TiW2Fe [Fm-3m], (211) surface / ML-r2SCAN meta-GGA / work function 3.99 eV